# A fitted model's guesses for materials that may not exist

1. amorphous W95K5 oxide: ML-r2SCAN meta-GGA (remark: a learned potential made the glass) static k value 12
2. largely disordered Pt₃W/a-ZrO₂ interface: ML-r2SCAN meta-GGA (remark: a learned potential made the glass) W_sep (unrelaxed) 2.6 J m-2
3. a-Si₀.₆₂B₀.₃₂Ta₀.₀₆O₀.₆₆N₀.₈₁: ML-r2SCAN meta-GGA (remark: a learned potential made the glass) static k value 6.4
4. NaMgP in P4/nmm, P on Mg's site: ML-HSE06 hybrid DFT (remark: further charges may be stable) (0/+1) defect level above the top of the valence band 1.2 eV
5. Ge₀.₇₈₁₂₅Si₀.₂₁₈₇₅/AlP₀.₂₅As₀.₇₅ on GaAs(001): ML-HSE06 + SOC (remark: this method failed a lab check) Ev(Si₀.₂₁₈₇₅Ge₀.₇₈₁₂₅) - Ev(AlAs₀.₇₅P₀.₂₅) 1.1 eV
6. monoclinic Cs₂AgF₈ in C2/m, #12: ML-r2SCAN meta-GGA (remark: without LO-TO splitting) highest Γ-point phonon frequency 692 cm-1
7. (210)-oriented orthorhombic MgMoAl₂ surface in Pnma, #62: ML-r²SCAN+rVV10 work function 4.2 eV
8. amorphous Mg₄₇Zr₃₅Pb₁₈ alloy: ML-r2SCAN meta-GGA (remark: a learned potential made the glass) energy of formation ΔEf 0.0 eV/atom
9. orthorhombic Ti₂BN in Pmmm, #47: ML-r2SCAN meta-GGA bulk resistivity at room temperature 22 μΩ·cm
10. CaIn2As2 in R-3m, (10-17) surface, from the bulk band edges: ML-HSE06 hybrid DFT ionization potential (IP) 3.4 eV
11. tetragonal TaSO in P4/mmm, #123: ML-r2SCAN meta-GGA estimated band gap 0.0 eV
12. monoclinic Na₂Zr₆O₁₃ in C2/m, #12: ML-r2SCAN meta-GGA conduction-band effective mass 2.6 m0
13. orthorhombic VS₄Cl in Amm2, #38: ML-HSE06 hybrid DFT estimated band gap 1.4 eV
14. Sc₂Pt–BeTe(001) interface: ML-r2SCAN meta-GGA specific interface energy γi -0.1 J m-2
15. Hf9Co3Bi9Ir4Rh2 in Imm2, (010) surface: ML-r2SCAN meta-GGA E_surf 1.5 J m-2
16. cubic Pd₇NiSc₁₆ in Fm3̄m, #225, Pd_Ni–Ni_Pd double antisite, charge: 0: ML-r2SCAN meta-GGA formation energy of a pair of neighbouring anti-site defects 0.1 eV
17. tetragonal LiZn₂GaSe₄ in I4̄2m, #121: ML-r²SCAN+rVV10 isotopically pure average lattice thermal conductivity at 300 K (r2SCAN, BTE) 11 W m⁻¹ K⁻¹
18. trigonal RbScTe₂O₈ in P3̄m1, #164: ML-HSE06 hybrid DFT estimated band gap 4.5 eV
19. triclinic LaCu₂ScO₅ in P1, #1: ML-r2SCAN meta-GGA formation energy per atom -2.4 eV/atom
20. AlP₀.₉₃₇₅As₀.₀₆₂₅/In₀.₉₃₇₅Ga₀.₀₆₂₅As₀.₄₃₇₅P₀.₅₆₂₅ on InP(001): ML-HSE06 + SOC (remark: this method failed a lab check) Ec(In₀.₉₃₇₅Ga₀.₀₆₂₅As₀.₄₃₇₅P₀.₅₆₂₅) - Ec(AlAs₀.₀₆₂₅P₀.₉₃₇₅) -0.2 eV
21. CoAlCrScSe6 in P-3: ML-r²SCAN+rVV10 estimated band gap 0.3 eV
22. (100)-oriented monoclinic Bi₃In₅S₁₂ surface in C2/m, #12, from the bulk band edges: ML-HSE06 hybrid DFT ionization potential (IP) 6.8 eV
23. cubic SrCe₃CN₃ in Pm3̄m, #221: ML-HSEsol estimated band gap 0.0 eV
24. (310)-oriented tetragonal PaBr₄F surface in I4/m, #87, from the bulk band edges: ML-HSE06 hybrid DFT ionization potential (IP) 8.1 eV